Approximate values from a learned model for known or invented materials (not simulated directly)

With ML-r2SCAN meta-GGA, we obtain for Zn₄NiY₅ (P4/mmm, no. 123) an interband ε2 at 1.25 eV of 17.

Calculations on Sn₆MnSr₂ (Amm2, no. 38) with ML-r2SCAN meta-GGA yield an interband ε2 at 1.25 eV of 28.

Calculations on Ti3GaCu4 (Pmmm) with ML-r2SCAN meta-GGA yield an interband ε2 at 1.25 eV of 24.

Calculations on MgTi₄Ge₄Rh₂ (P6̄, no. 174) with ML-r2SCAN meta-GGA yield an interband ε2 at 1.25 eV of 30.

With ML-r2SCAN meta-GGA, we obtain for InMg₄Ag₃Ca₂ (P4̄m2, no. 115) an interband ε2 at 1.25 eV of 20.

With ML-r2SCAN meta-GGA, we obtain for Cu₅Ga₅Al₆Ca₈ (P2₁/c, no. 14) an interband ε2 at 1.25 eV of 31.

With ML-r2SCAN meta-GGA, we obtain for Sc2Mg2Zn (Immm) an interband ε2 at 1.25 eV of 27.

Calculations on RhWNb₁₄ (P4mm, no. 99) with ML-r2SCAN meta-GGA yield an interband ε2 at 1.25 eV of 36.

With ML-r2SCAN meta-GGA, we obtain for VTi₅AsC₃Se₂ (P6₃mc, no. 186) an interband ε2 at 1.25 eV of 30.

With ML-r2SCAN meta-GGA, we obtain for Pd₂Sn₃Ag₃Al₄ (P2₁/c, no. 14) an interband ε2 at 1.25 eV of 41.

Calculations on Ge₁₁PSe₃ (P3, no. 143) with ML-r2SCAN+rVV10 yield an interband ε2 at 1.25 eV of 3.5.

Calculations on Ru₈Pt₂Pd (C2/m, no. 12) with ML-r2SCAN meta-GGA yield an interband ε2 at 1.25 eV of 73.

With ML-r2SCAN meta-GGA, we obtain for Bi₄Co₁₅Ca (P4/mmm, no. 123) an interband ε2 at 1.25 eV of 34.

With ML-r2SCAN+rVV10, we obtain for Bi₄Pd₂La₃ (C2/m, no. 12) an interband ε2 at 1.25 eV of 23.

With ML-r2SCAN meta-GGA, we obtain for Pt₄YSb (F4̄3m, no. 216) an interband ε2 at 1.25 eV of 26.

Calculations on Tl₄Rh₃MgLa₂ (Pm, no. 6) with ML-r2SCAN meta-GGA yield an interband ε2 at 1.25 eV of 26.

Calculations on Cu₂MgP₂ (I4/mmm, no. 139) with ML-r2SCAN meta-GGA yield an interband ε2 at 1.25 eV of 9.

Calculations on ZnSc4Ag5 (P4/mmm) with ML-r2SCAN meta-GGA yield an interband ε2 at 1.25 eV of 10.

With ML-r2SCAN meta-GGA, we obtain for Ga₂Ni₇Bi (I4/mmm, no. 139) an interband ε2 at 1.25 eV of 40.

With ML-r2SCAN meta-GGA, we obtain for PdSr₂Se₃As₄ (P4̄m2, no. 115) an interband ε2 at 1.25 eV of 14.

Calculations on Pd₇CuGaZn₄Nb (R3m, no. 160) with ML-r2SCAN meta-GGA yield an interband ε2 at 1.25 eV of 31.

With ML-r2SCAN meta-GGA, we obtain for ScAl6Sn (Cmmm) an interband ε2 at 1.25 eV of 60.

Calculations on Au₄FeY₅ (P4/mmm, no. 123) with ML-r2SCAN meta-GGA yield an interband ε2 at 1.25 eV of 15.

With ML-r2SCAN meta-GGA, we obtain for Sc3Zn (Pm-3m) an interband ε2 at 1.25 eV of 30.